Q: What does ML-HSE06 give for AcLaN2 (#31)?
A: The predicted energy band gap is 1.19 eV.

Task: estimate the ML-HSE06 result for PaCsSe3 (#221).
Answer: predicted energy band gap 1.57 eV

Q: What does ML-HSE06 give for InCrO4Mg (#12)?
A: The predicted energy band gap is 3.74 eV.

Q: What does ML-HSE06 give for Ta4AlSc3O16 (#5)?
A: The predicted energy band gap is 5.27 eV.

Q: What does ML-HSE06+D3 give for LiCdAlO3 (P-1)?
A: The predicted energy band gap is 3.93 eV.

Task: estimate the ML-HSE06 result for SrCu10O6 (C2).
Answer: predicted energy band gap 2.19 eV

Task: estimate the ML-HSE06 result for MoPdNi2O6 (#2).
Answer: predicted energy band gap 2.30 eV

Q: What does ML-HSE06 give for Rb2NiP2 (Cmcm)?
A: The predicted energy band gap is 1.72 eV.

Task: estimate the ML-HSE06 result for W3V2O14 (#59).
Answer: predicted energy band gap 2.29 eV

Task: estimate the ML-HSE06 result for ZnCd2BeAs4 (#4).
Answer: predicted energy band gap 0.83 eV

Task: estimate the ML-HSE06 result for PuCe3K3S8 (#166).
Answer: predicted energy band gap 1.04 eV

Q: What does ML-HSE06 give for PbPt2S4O18 (#60)?
A: The predicted energy band gap is 2.83 eV.